Machine-learning estimates for possibly hypothetical materials (not calculations):

SnWO4 (I41md, #109) by ML-hybrid DFT (HSE06) → high-frequency dielectric constant ε_∞ 6.52
Ba2WO4 (C2/c, #15), Cl_O center by ML-hybrid DFT (HSE06) (remark: further charges may be stable) → (+1/0) donor level above the valence band 0.80 eV
La6Sc3Sb4Ir2Au2O (P-6m2) by ML-DFT (r2SCAN) → K_0 82 GPa
crystalline PtAl on amorphous Al2O3 by ML-DFT (r2SCAN) (remark: a learned potential made the glass) → work per unit area to separate the interface without relaxation 1.96 J m-2
Ba6PuRu2O12 (C2/m) by ML-DFT (r2SCAN) → ΔH_f -2.62 eV atom⁻¹
SrPb3Se4(0001) (R-3m, #166) by ML-DFT (r2SCAN) → surface energy γ 0.32 J m-2
glassy Ge24Sb6Te70 by ML-r2SCAN+D3 (remark: a learned potential made the glass) → predicted electronic band gap ignoring tail states 0.90 eV
a-Mg0.8Sc0.2O1.1 on a 3C-SiC substrate by ML-r2SCAN with hybrid band edges (remark: a learned potential made the glass; this method failed a lab check) → electron injection barrier 2.72 eV
Pd(110)/single-layer MoTe2 by ML-r2SCAN+rVV10 with HSE06 band edges (remark: this method failed a lab check) → φ_Bn 0.85 eV
ScNbO4 (P2/c, #13), Pt_O center by ML-r2SCAN with HSE06 band edges (remark: further charges may be stable) → (+1/0) donor level above the valence band 2.94 eV
YPd3Al9 (Pmmn, #59) by ML-DFT (r2SCAN) → electrical resistivity at 300 K 16.4 μΩ-cm
melt-quenched amorphous Ba67Fe20Ta13 by ML-DFT (r2SCAN) (remark: a learned potential made the glass) → density (d) 5.16 g/cm^3
glassy Ge18Sb28Te31S23 by ML-r2SCAN+rVV10 (remark: a learned potential made the glass) → Young's modulus E 23.1 GPa
PbSn3O8 (P3221, #154) by ML-hybrid DFT (HSE06) → ΔH_f -1.14 eV atom⁻¹
BaTbAgTe3 (Cmcm, #63) by ML-hybrid DFT (HSE06) (remark: 4f levels left out) → predicted E_g 1.34 eV
ZrGa2/β-Ga2O3(-201) by ML-DFT (r2SCAN) → energy per unit interface area -0.45 J m-2
fülöppite Pb3Sb8S15 by ML-r2SCAN+rVV10 → predicted E_g 1.63 eV
Cr/InGaP2(001) by ML-DFT (r2SCAN) → energy per unit interface area 0.96 J m-2
Ta2VOs (Fm-3m), (110) surface by ML-RPBE → DFT-RPBE adsorption energy E_ads of N -2.19 eV
amorphous Zr56Fe44 oxynitride with 44% N by ML-r2SCAN+rVV10 (remark: a learned potential made the glass) → density (d) 5.54 g/cm^3
amorphous Ta50Al31Mo19 oxide by ML-r2SCAN+rVV10 (remark: a learned potential made the glass) → density (d) 5.97 g/cm^3
Zr5C3N2 (R-3m, #166) by ML-DFT (r2SCAN) → electrical resistivity at 300 K 14.5 μΩ-cm
NaLiMnSe2 (P3m1, #156) by ML-r2SCAN and PBEsol+U → high-frequency dielectric constant ε_∞ 5.30
Sr2S2O5Cl2 (P21) by ML-DFT (r2SCAN) → electron band mass 4.7 mₑ